Machine-learning estimates, not calculations

compound	symmetry	case	functional	remark	result
monoclinic HfO2	-	Ta at a site normally held by Hf directly beside one Li atom in an interstitial position	estimated HSE06	shallow levels aren't counted	ε(0/-1) referenced to the valence band edge 5.58 eV
4H-SiC	-	nearest-neighbour configuration of one Be atom in place of a host Si atom and Sn occupying one C site	ML-HSE06	shallow levels aren't counted	+2/+1 charge-state transition energy above the VBM 0.35 eV
silicon	-	complex of an extra, interstitial H atom and a Ni interstitial	ML-HSE06	shallow levels aren't counted	transition level for +1/-1 relative to the VBM 0.63 eV
wurtzite AlN	P63mc	K_Al-Si_Al pair	ML-HSE06	shallow levels aren't counted	E(+2/+1) − E_VBM 0.28 eV
A-La2O3	-	In at a La site next to a La vacancy	estimated HSE06	shallow levels aren't counted	transition level above valence band (-1/-3) 1.66 eV
wurtzite GaN	-	W on Ga's site next to a vacancy of N	surrogate HSE06	shallow levels aren't counted	ε(+2/+1) referenced to the valence band edge 1.89 eV
HfZrO4	Pc	Cd_Hf substitution paired with W substituting for Hf, an ordered alloy	estimated HSE06	shallow levels aren't counted	(+2/+1) level measured from the valence band maximum 0.69 eV
β-Ga2O3	-	Ti_Ga-Y_Ga complex	estimated HSE06	shallow levels aren't counted	ε(+1/0) referenced to the valence band edge 3.62 eV
MgO	Fm-3m	empty Mg lattice site in the first coordination shell of an empty O lattice site	surrogate HSE06	shallow levels aren't counted	location of ε(-1/-2) above the valence band edge 5.05 eV
h-BN	-	interstitial Li atom directly beside the Ba-on-B substitution	estimated HSE06	shallow levels aren't counted	+1/0 thermodynamic level (from VBM) 1.34 eV
quartz (SiO2)	P3221	S on the O sublattice adjacent to the Y-on-Si substitution	estimated HSE06	shallow levels aren't counted	energy of the 0/-1 transition above the valence band top 3.48 eV
monoclinic ZrO2	P21/c	complex of Cu at a site normally held by Zr and one Mg atom in place of a host Zr atom at nearest-neighbour separation	ML-estimated HSE06	shallow levels aren't counted	+1/0 level, VBM-referenced 0.55 eV